Task: estimate the ML-DFT-r2SCAN result for Mn2Pd9Zn in P4/mmm.
Answer: free-carrier plasma frequency 4.48 eV

Task: estimate the ML-DFT-r2SCAN result for Y5Ba in P4/mmm.
Answer: free-carrier plasma frequency 2.04 eV

Q: What does ML-DFT-r2SCAN give for MoIr in P-62m?
A: The free-carrier plasma frequency is 5.98 eV.

Task: estimate the ML-DFT-r2SCAN result for CaHf3Zr2Sc2In9 in R3m.
Answer: free-carrier plasma frequency 3.09 eV

Task: estimate the ML-DFT-r2SCAN result for SrAg2BP4 in C2/m.
Answer: free-carrier plasma frequency 2.63 eV

Task: estimate the ML-DFT-r2SCAN result for Ni8Ag12GeAu3 in Fd-3m.
Answer: free-carrier plasma frequency 4.11 eV

Task: estimate the ML-DFT-r2SCAN result for CoRhPd in P4/nmm.
Answer: free-carrier plasma frequency 6.12 eV

Q: What does ML-DFT-r2SCAN give for FeCo2Be in I-4m2?
A: The free-carrier plasma frequency is 6.22 eV.